Surrogate-model predictions

Task: estimate the ML-predicted HSE06 result for the La-on-Hf substitution adjacent to interstitial N in monoclinic HfO2 (space group P21/c) (remark: shallow levels aren't counted).
Answer: ε(+3/+2) above the valence band maximum 0.31 eV

Q: What does surrogate HSE06 give for W on Al's site next to interstitial H in α-Al2O3 (space group R-3c) (remark: shallow levels aren't counted)?
A: The transition level above valence band (0/-1) is 5.97 eV.